Hf₃Li₂N₄ [Immm, no. 71] was studied in ML-DFT (r2SCAN), where its bulk modulus K equals 198 GPa.
Within ML-DFT-PBEsol, AsBaPRh₂ [I4mm, no. 107] is found to have a bulk modulus K of 91 GPa.
N₅PSi₂Zn [P2₁, no. 4] was studied in ML-DFT (r2SCAN), where its bulk modulus K equals 170 GPa.
Within ML-DFT (r2SCAN), Cs2Ba4Sr12Ca3Mg [Pmma] is found to have a bulk modulus K of 10.5 GPa.
Within ML-r2SCAN+rVV10, H₄Li₆O [Cmcm, no. 63] is found to have a bulk modulus K of 38.5 GPa.
Ca₅Ge₆Ni₅ [Amm2, no. 38] was studied in ML-DFT (r2SCAN), where its bulk modulus K equals 77 GPa.
CuEu₂O₄ [I4/mmm, no. 139] was studied in ML-DFT (r2SCAN), where its bulk modulus K equals 145 GPa.
CuHgO₄Se₄Te [P1̄, no. 2] was studied in ML-DFT (r2SCAN), where its bulk modulus K equals 20.3 GPa.